Estimates from a network trained on simulations for real and hypothetical materials (not calculations):

Task: estimate the ML-r2SCAN+rVV10 result for the (10-1) facet of ordered CdIn2SiAs0.25P3.75 in Cm, no. 8.
Answer: surface energy per unit area 0.9 J/m2